Surrogate-model predictions

Within ML-predicted r2SCAN+rVV10, Pm-3m MgPd(100) on Fm-3m TbAs(100) is found to have a W_sep of 1.95 J m⁻².
P-3m1 Ta2C(0001) on P-3m1 SnSe2(0001) was studied in ML-predicted r2SCAN+rVV10 (remark: this method failed a lab check: work of separation), where its W_sep equals 3.78 J m⁻².
Within ML-predicted r2SCAN+rVV10, CuZn(110) on Ta-ended TaN(0001) (ε-TaN structure) (remark: this method has passed no lab check, and failed one on pairs that react) is found to have a W_sep of 4.92 J m⁻².
Within ML-predicted r2SCAN+rVV10, the VNi3 (112) [I4/mmm]/InBi (102) [P4/nmm] interface is found to have a W_sep of 2.32 J m⁻².
Pm-3m SrTl(110) on Pnma SrZrO3(010) was studied in ML-predicted r2SCAN+rVV10 (remark: this method failed a lab check: work of separation), where its W_sep equals 1.13 J m⁻².
LiYF4 (112) with a Pd (001) overlayer was studied in ML-predicted r2SCAN+rVV10 (remark: this method failed a lab check: a work of adhesion's change between two substrates), where its W_sep equals 0.54 J m⁻².
the PtF4 (110) [Fdd2]/TeO2 (110) [P4_12_12] interface was studied in ML-predicted r2SCAN+rVV10, where its W_sep equals 0.97 J m⁻².
Within ML-predicted r2SCAN+rVV10, the MgB2 (10-11) [P6/mmm]/Ho2O3 (110) [Ia-3] interface (remark: this method failed a lab check: work of separation) is found to have a W_sep of 1.59 J m⁻².
Within ML-predicted r2SCAN+rVV10, the MoO2 (100) [P4_2/mnm]/MgO (100) [Fm-3m] interface (remark: this method failed a lab check: work of separation) is found to have a W_sep of 0.7 J m⁻².
Fm-3m CaO(100) on Fm-3m SrF2(111) was studied in ML-predicted r2SCAN+rVV10, where its W_sep equals 0.67 J m⁻².
the MnAs (10-11) [P6_3/mmc]/Gd2BiO2 (101) [I4/mmm] interface was studied in ML-predicted r2SCAN+rVV10, where its W_sep equals 1.35 J m⁻².
the Na (110) [Im-3m]/Mo3Ge (111) [Pm-3n] interface was studied in ML-predicted r2SCAN+rVV10, where its W_sep equals 1.45 J m⁻².
LaGaO3 (010) with a Pt (111) overlayer was studied in ML-predicted r2SCAN+rVV10 (remark: this method failed a lab check: a work of adhesion's change between two substrates), where its W_sep equals 2.03 J m⁻².
Within ML-predicted r2SCAN+rVV10, the TiH2 (101) [I4/mmm]/SrO (100) [Fm-3m] interface (remark: this method failed a lab check: work of separation) is found to have a W_sep of 0.73 J m⁻².
the YSi2 (11-20) [P6/mmm]/V (110) [Im-3m] interface was studied in ML-predicted r2SCAN+rVV10, where its W_sep equals 3.49 J m⁻².
Within ML-predicted r2SCAN+rVV10, the HgCdTe2 (100) [P-4m2] [zincblende (110)]/PbTiO3 (100) [Pm-3m] interface is found to have a W_sep of 0.37 J m⁻².
Within ML-predicted r2SCAN+rVV10, the TbMg (110) [Pm-3m]/Ti3Ge (101) [I-4] interface is found to have a W_sep of 2.26 J m⁻².
Within ML-predicted r2SCAN+rVV10, P-3m1 Mg3Sb2(10-11) on P-6m2 InSe(0001) is found to have a W_sep of 0.29 J m⁻².
Fd-3m Ca2Ta2O7(110) on I4/mmm SrO2(001) was studied in ML-predicted r2SCAN+rVV10, where its W_sep equals 0.81 J m⁻².
Within ML-predicted r2SCAN+rVV10, the IrO2 (100) [P4_2/mnm]/Sr3GaN3 (10-11) [P6_3/m] interface (remark: this method failed a lab check: work of separation) is found to have a W_sep of 1.63 J m⁻².
Within ML-predicted r2SCAN+rVV10, the ZnAl2S4 (110) [Fd-3m]/Rb2SnCl6 (110) [Fm-3m] interface is found to have a W_sep of 0.29 J m⁻².
the KErTe2 (0001) [R-3m]/AgScSe2 (10-10) [P-3m1] interface was studied in ML-predicted r2SCAN+rVV10, where its W_sep equals 0.3 J m⁻².
the Mo5Ge3 (110) [I4/mcm]/CuI (110) [F-43m] interface was studied in ML-predicted r2SCAN+rVV10 (remark: this method failed a lab check: work of separation), where its W_sep equals 1.4 J m⁻².
the CaSe (100) [Fm-3m]/Zn2V2O7 (110) [C2/m] interface was studied in ML-predicted r2SCAN+rVV10, where its W_sep equals 0.72 J m⁻².
Within ML-predicted r2SCAN+rVV10, the WC (11-20) [P-6m2]/CsCuO (010) [Cmcm] interface (remark: this method failed a lab check: work of separation) is found to have a W_sep of 0.62 J m⁻².
Within ML-predicted r2SCAN+rVV10, the ZrN (100) [Fm-3m]/Sc4C3 (100) [I-43d] interface (remark: this method failed a lab check: work of separation) is found to have a W_sep of 2.7 J m⁻².
Within ML-predicted r2SCAN+rVV10, Pm-3m MgPd(100) on P63/mmc LiO(10-12) (remark: this method failed a lab check: work of separation) is found to have a W_sep of 6.21 J m⁻².
Cmcm Pd3S(111) on C2/m As2Te3(201) was studied in ML-predicted r2SCAN+rVV10 (remark: this method failed a lab check: work of separation), where its W_sep equals 1.72 J m⁻².
the Ru2Si (001) [Pnma]/ZnSiN2 (100) [Pna2_1] interface was studied in ML-predicted r2SCAN+rVV10 (remark: this method failed a lab check: work of separation), where its W_sep equals 2.35 J m⁻².
the Re (0001) [P6_3/mmc]/Nb4O5 (100) [P4_2/nmc] interface was studied in ML-predicted r2SCAN+rVV10, where its W_sep equals 3.73 J m⁻².
Within ML-predicted r2SCAN+rVV10, the BaPd (010) [Cmcm]/TaC (100) [Fm-3m] interface is found to have a W_sep of 1.08 J m⁻².
Within ML-predicted r2SCAN+rVV10, the HfTe3 (001) [P2_1/m]/Be (10-10) [P6_3/mmc] interface is found to have a W_sep of 0.72 J m⁻².